Surrogate-model predictions for possibly hypothetical materials

| formula | symmetry | case | method | remark | result |
|---|---|---|---|---|---|
| NbRh3/ZnSe(001) | - | - | ML-r2SCAN with HSE06 band edges | this method failed a lab check | n-type SBH 1.26 eV |
| GeSbSc3(001) slab | Fmmm | - | ML-DFT (r2SCAN) | - | E_surf 1.11 J/m2 |
| Ge26H36N2O6P2 | P-1 | - | ML-r2SCAN+rVV10 | - | predicted electronic band gap 2.32 eV |
| H in Al at 500 K | - | - | ML-DFT (r2SCAN) | - | Gibbs free energy of grain boundary segregation -0.20 eV |
| O24P6SrTi4(01-12) slab | R-3 | from the bulk band edges | ML-hybrid DFT (HSE06) | - | IP 9.74 eV |
| amorphous Ni-Ir-P (24 at.% Ir and 12 at.% P, balance Ni) | - | - | ML-DFT (r2SCAN) | a learned potential made the glass; the modulus is about 15% above a fully relaxed glass's | Young's modulus E 132 GPa |
| RhSi/c-BN(001) | - | - | ML-r2SCAN with HSE06 band edges | this method failed a lab check | n-type SBH 3.16 eV |
| Ru(0001)–MgWO4(010) interface | - | - | ML-r2SCAN+rVV10 with HSE06 band edges | - | n-type SBH 0.70 eV |